At the ML-r²SCAN+rVV10 with HSE06 band edges level, P-3c1 Mg4Nb2O9(0001) on I4/mcm AgAuF4(100) shows a valence offset (film less substrate) of 0.51 eV.